# Predictions of a model fitted to DFT

Pb(111) on MgTiO3(0001) (ilmenite structure)
functional: ML-r2SCAN+rVV10 with HSE06 band edges
φ$_{Bn}$: 1.84 eV

InRe4Mn14O14Br3 (P-1), (1-11) surface
functional: ML-r2SCAN+rVV10
E$_{vac}$ − E$_{VBM}$: 4.46 eV

monoclinic CaLiP (Pm)
functional: ML-r²SCAN
formation enthalpy: -1.16 eV/atom

monoclinic As$_{2}$S$_{2}$Te(210) slab (P2/c)
functional: ML-r2SCAN+D4
surface energy per unit area: 0.20 J/m²

amorphous silicon-boron (20 at.% Si and 80 at.% B, density 2.492 g/cm³)
functional: ML-r2SCAN+rVV10
remark: a learned potential made the glass
formation energy per atom: 0.27 eV/atom

monoclinic AgK$_{7}$O$_{8}$Te$_{2}$ (P2/m)
functional: ML-r2SCANh
optical permittivity ε$_{opt}$: 2.80

tetragonal Na$_{2}$S$_{4}$SnZn (I$\bar{4}$2m)
functional: ML-r²SCAN
optical permittivity ε$_{opt}$: 4.77

Nb3O2Cl5 (Pnnm)
functional: ML-r²SCAN
CBM effective mass: 3.6 mₑ

In$_{0.3125}$Al$_{0.6875}$As$_{0.5}$Sb$_{0.5}$/In$_{0.4375}$Al$_{0.125}$Ga$_{0.4375}$As$_{0.9375}$P$_{0.0625}$ heterojunction, pseudomorphic on GaP(110)
functional: ML-HSE06 + SOC
remark: this method failed a lab check
VBO (In$_{0.3125}$Al$_{0.6875}$As$_{0.5}$Sb$_{0.5}$ relative to In$_{0.4375}$Al$_{0.125}$Ga$_{0.4375}$As$_{0.9375}$P$_{0.0625}$): 0.45 eV

rhombohedral AcRbS$_{2}$ (R$\bar{3}$m), neutral V$_{\mathrm{S}}$, S-rich
functional: ML-r2SCAN+rVV10
E$_{form}$: 5.38 eV

orthorhombic AuCdFrS$_{2}$ (Cmme), neutral V$_{\mathrm{S}}$, S-rich
functional: ML-r2SCAN+rVV10
E$_{form}$: 2.42 eV

monoclinic Cs$_{2}$MgNp$_{2}$S$_{6}$ (C2/m)
functional: ML-r2SCAN+rVV10
predicted band gap E$_{g}$: 1.21 eV

In$_{x}$Al$_{1-x}$As (x = 0.4375)/In$_{0.375}$Al$_{0.625}$As$_{0.375}$Sb$_{0.625}$ heterojunction, pseudomorphic on GaSb(001)
functional: ML-HSE06 + SOC
remark: this method failed a lab check
CBO (In$_{0.375}$Al$_{0.625}$As$_{0.375}$Sb$_{0.625}$ relative to In$_{0.4375}$Al$_{0.5625}$As): 0.45 eV

amorphous As82Ti18 oxide
functional: ML-r2SCAN with HSE06's shift
remark: a learned potential made the glass; this method failed a lab check
predicted Tauc gap: 4.30 eV

Pb3(AsO4)F3 (R3)
functional: ML-r²SCAN
static k value: 22.4

tetragonal AgIn$_{4}$Zn (I4/mcm)
functional: ML-r²SCAN
K$_{0}$: 56 GPa

amorphous La$_{0.42}$Al$_{0.3}$Si$_{0.28}$O$_{1.64}$
functional: ML-r²SCAN
remark: a learned potential made the glass
predicted energy gap including band tails: 4.37 eV

cubic ScSe(100)/cubic La$_{2}$Hf$_{2}$O$_{7}$(110) Schottky contact
functional: ML-r2SCAN+rVV10 with HSE06 band edges
remark: this method failed a lab check
φ$_{Bn}$: 1.33 eV

rhombohedral NaBiS$_{2}$ (sodium bismuth sulfide) (R$\bar{3}$m)
functional: ML-r2SCANh
static k value: 52.6

rhombohedral Al$_{3}$C$_{5}$CuFe$_{9}$Sc$_{3}$ (R$\bar{3}$m)
functional: ML-r²SCAN
K$_{0}$: 151 GPa

monoclinic AsInSe$_{7}$V$_{2}$ (Pm)
functional: ML-r²SCAN
formation enthalpy: -0.61 eV/atom

orthorhombic PdScZn$_{2}$ (Cmcm)
functional: ML-r2SCAN, quasi-harmonic to first order
average linear CTE at 300 K (r2SCAN): 14.8 ×10⁻⁶ K⁻¹

Ba3Pt on amorphous ZrO2 with 2 O/nm² between them
functional: ML-r²SCAN
remark: a learned potential made the glass; this method failed a lab check
EWF: 3.46 eV

trigonal Ge$_{2}$MgO$_{8}$Sr$_{3}$ (P3m1)
functional: ML-HSE06+D3
predicted band gap E$_{g}$: 5.53 eV

tetragonal CsCuP$_{2}$S$_{6}$ (I4/mcm)
functional: ML-r2SCAN+rVV10
formation enthalpy: -0.54 eV/atom

amorphous Ge72Nb23Ti5 oxide
functional: ML-r2SCAN with HSE06's shift
remark: a learned potential made the glass; this method failed a lab check
predicted Tauc gap: 4.80 eV

Ta2IrB2 (Immm), (013) surface
functional: ML-r²SCAN
workfunction: 4.63 eV

trigonal BaO$_{6}$PuTe (P312)
functional: ML-r2SCAN+U and HSE06
optical permittivity ε$_{opt}$: 3.46

cubic CoO(100) deposited on spinel Co$_{3}$O$_{4}$(100)
functional: ML-r2SCAN+rVV10 with HSE06 band edges
VBO (CoO relative to Co$_{3}$O$_{4}$): 0.66 eV

cubic NbNi$_{6}$Sc$_{2}$ (Fm$\bar{3}$m)
functional: ML-r²SCAN
modulus of rigidity: 44.7 GPa

rhombohedral MgZrO$_{3}$ (magnesium zirconate) (R3c), V$_{\mathrm{O}}$
functional: ML-r2SCAN with HSE06 band edges
remark: further charges may be stable
(+1/0) thermodynamic transition level above the valence band edge: 4.44 eV

In$_{x}$Al$_{1-x}$P (x = 0.875)/MgS$_{1-x}$Te$_{x}$ (x = 0.125) heterojunction, pseudomorphic on AlP$_{0.6875}$Sb$_{0.3125}$(001)
functional: ML-HSE06 + SOC
remark: this method failed a lab check
VBO (In$_{0.875}$Al$_{0.125}$P relative to MgS$_{0.875}$Te$_{0.125}$): 1.07 eV